# Values estimated by a neural network for materials that may not exist (not first-principles results)

1. Sr<sub>3</sub>Al<sub>3</sub>N<sub>5</sub> (space group P-1), (0 0 1)-oriented surface: ML-r²SCAN surface formation energy 1.15 J/m2
2. RbOH·H<sub>2</sub>O (space group Cmc2<sub>1</sub>): ML-r²SCAN (remark: without LO-TO splitting) highest Γ-point phonon frequency 3660 cm^-1
3. amorphous SiO<sub>2</sub>/HfO<sub>2</sub> stack with an oxide layer whose cations are 75% silver and 25% yttrium: ML-r²SCAN (remark: a learned potential made the glass; this method failed a lab check; the HfO2 is largely crystalline) gate threshold voltage shift -0.892 V
4. Pb(111) on TeO2(101) (paratellurite structure): ML-r2SCAN+rVV10 with HSE06 band edges Φ<sub>Bn</sub> 1.38 eV
5. Ba2GaWO6 (space group #166): ML-r²SCAN formation energy from the elements -2.63 eV atom⁻¹
6. P-1 HfZrO4(101) [baddeleyite (-101)] on P4/nmm CaHBr(001): ML-r2SCAN+rVV10 (remark: this method failed a lab check) ideal work of separation (W<sub>sep</sub>) 0.38 J/m2
7. amorphous Si92Ca4B4 oxide: ML-r2SCAN+rVV10 (remark: a learned potential made the glass) Young's modulus of elasticity 65 GPa
8. Cr<sub>2</sub>SnO<sub>4</sub> (space group Fddd), (1 1 0)-oriented surface: ML-r²SCAN VBM depth below vacuum 4.78 eV
9. AlSiS (space group Immm): ML-r2SCAN and r2SCAN+rVV10 static k value 8.3
10. Cs<sub>8</sub>Li(CN<sub>2</sub>)<sub>3</sub>(N<sub>3</sub>)<sub>3</sub> (space group R3m): ML-r²SCAN high-frequency dielectric constant 2.73
11. F-43m InP(111)B on Fddd Sc2S3(001): ML-r2SCAN+rVV10 (remark: this method failed a lab check) ideal work of separation (W<sub>sep</sub>) 0.95 J/m2
12. amorphous niobium-selenium-sulfur (41 at.% Nb, 39 at.% Se and 20 at.% S): ML-r2SCAN+rVV10 (remark: a learned potential made the glass) Young's modulus of elasticity 61 GPa
13. interface between Cd<sub>3</sub>Mg and amorphous ZrO<sub>2</sub>: ML-r²SCAN (remark: a learned potential made the glass) W<sub>sep</sub> (unrelaxed) 1.27 J/m2
14. Nb<sub>3</sub>Ge(110) contact to CaO(100): ML-r2SCAN+rVV10 with HSE06 band edges (remark: this method failed a lab check) Φ<sub>Bn</sub> 1.23 eV
15. bilayer TlO(OH): ML-r2SCAN+rVV10 (remark: this method failed a lab check) work of adhesion (W<sub>ad</sub>) 0.604 J/m2
16. Ba<sub>3</sub>Yb<sub>2</sub>O<sub>5</sub>Cl<sub>2</sub> (space group I4/mmm): ML-r²SCAN average LTC at 300 K excluding isotope scattering, from r2SCAN Boltzmann transport calculations 2.17 W/m-K
17. AlSi<sub>3</sub>N<sub>5</sub> (space group P2<sub>1</sub>/c): ML-r²SCAN (remark: without LO-TO splitting) highest Γ-point phonon frequency 1164 cm^-1
18. Rh<sub>2</sub>InNb (space group Fm-3m): ML-r²SCAN bulk modulus B<sub>0</sub> 204 GPa
19. K<sub>8</sub>BaSb<sub>15</sub> (space group C2/m), Si-for-Sb substitution: ML-r2SCAN+rVV10 with HSE06 band edges (remark: further charges may be stable) (−/0) defect level above the top of the valence band 0.29 eV
20. BaLa2CuO5 (space group I4/mcm), (103) surface, from the bulk band edges: ML-HSE VBM depth below vacuum 4.83 eV
21. ruthenium diphosphide (space group Pnnm), (0 1 0)-oriented surface: ML-r²SCAN surface formation energy 1.83 J/m2
22. amorphous (Hf<sub>0.55</sub>Te<sub>0.45</sub>)O<sub>2</sub>: ML-r2SCAN+rVV10 (remark: a learned potential made the glass) Young's modulus of elasticity 79 GPa
23. Cu3NbTe4 (space group P-43m), Ni on Nb's site: ML-DD-RSH-CAM (remark: further charges may be stable) (−/0) defect level above the top of the valence band 0.56 eV
24. Ca<sub>2</sub>Pt<sub>4</sub>GeSb<sub>3</sub> (space group P-4m2): ML-r²SCAN shear modulus G 16.5 GPa
25. titanium dioxide (space group Pbca), (0 1 0)-oriented surface: ML-r²SCAN VBM depth below vacuum 8.04 eV
26. MgSb2S4 (space group Pnma), (101) surface: ML-r²SCAN VBM depth below vacuum 5.48 eV
27. amorphous SiO<sub>2</sub>/HfO<sub>2</sub> stack with an oxide layer whose cations are 50% europium and 50% thorium: ML-r²SCAN (remark: a learned potential made the glass; this method failed a lab check; the HfO2 is largely crystalline) gate threshold voltage shift -0.410 V
28. Al with Mo in solid solution (450 K): ML-r²SCAN grain-boundary segregation free energy ΔG<sub>seg</sub> -0.36 eV
29. amorphous SiO<sub>2</sub>/HfO<sub>2</sub> stack with an oxide layer whose cations are 50% calcium and 50% samarium: ML-r²SCAN (remark: a learned potential made the glass; this method failed a lab check; the HfO2 is largely crystalline) gate threshold voltage shift -0.722 V
30. MoFeGe (space group F-43m): ML-r²SCAN bare plasma frequency ω<sub>pl</sub> 1.38 eV
31. Ba<sub>3</sub>Ra<sub>9</sub>Nb<sub>16</sub>O<sub>52</sub> (space group P3<sub>1</sub>21): ML-r²SCAN r2SCAN-calculated ε<sub>inf</sub> 4.39
32. Ge<sub>2</sub>O<sub>3</sub> (space group C2/m), temperature: 300: ML-r2SCAN+rVV10 average LTC at 300 K excluding isotope scattering, from r2SCAN Boltzmann transport calculations 15.6 W/m-K